Estimated by a model fitted to DFT

At the estimated r2SCAN+rVV10 level, Fd-3m TiW(111) [bcc (111)] on R-3m KErS2(10-14) (remark: this method failed a lab check: work of separation) shows a work of separation of 1.61 J/m².

According to estimated r2SCAN+rVV10, Fm-3m Pt(111) on P63/mmc MoSe2(0001) (remark: this method failed a lab check: work of separation) has a work of separation of 1.25 J/m².

According to estimated r2SCAN+rVV10, Pm-3m ErMg(110) on P-1 HfZrO4(001) [baddeleyite (001)] (remark: this method failed a lab check: work of separation) has a work of separation of 2.23 J/m².

According to estimated r2SCAN+rVV10, tetragonal CuAu (110) grown on cubic Mg3NF3 (100) (remark: this method failed a lab check: work of separation) has a work of separation of 1.15 J/m².

According to estimated r2SCAN+rVV10, cubic MgAl2O4 (110) grown on δ-UO3 (110) has a work of separation of 2.17 J/m².

At the estimated r2SCAN+rVV10 level, tetragonal WB (001) grown on orthorhombic Ag3Sn (021) shows a work of separation of 2.04 J/m².

According to estimated r2SCAN+rVV10, body-centered tetragonal In (101) grown on bcc Ra (110) has a work of separation of 1.25 J/m².

According to estimated r2SCAN+rVV10, Cmcm Hf3AlN(021) on Fm-3m CeO2(111) (remark: this method failed a lab check: work of separation) has a work of separation of 3.06 J/m².

At the estimated r2SCAN+rVV10 level, tetragonal MoSi2 (101) grown on rhombohedral MgCN2 (11-20) (remark: this method failed a lab check: work of separation) shows a work of separation of 0.72 J/m².

According to estimated r2SCAN+rVV10, orthorhombic SrHfO3 (010) grown on tetragonal SrS2 (112) has a work of separation of 1.19 J/m².

At the estimated r2SCAN+rVV10 level, Pnma Ni2Si(101) on Pm-3m YPt3(110) shows a work of separation of 4.21 J/m².

At the estimated r2SCAN+rVV10 level, Sb(0001) on Si-ended Mo5Si3(110) (W5Si3 structure) (remark: this method has passed no lab check, and failed one on pairs that react) shows a work of separation of 0.97 J/m².